Estimated by a model fitted to DFT

Q: What does ML-estimated DFT-HSE06 give for a pair made of fluorine at the oxygen position and beryllium at the hafnium position in monoclinic HfO2?
A: The binding energy (positive if they attract) (Be_Hf(-2) + F_O(+1) → Be_Hf–F_O(-1)) is 1.17 eV.

Task: estimate the ML-estimated DFT-HSE06 result for a pair made of nitrogen on a lattice site and silver on a lattice site in diamond cubic Si.
Answer: binding energy (positive if they attract) (between neutral defects) 1.88 eV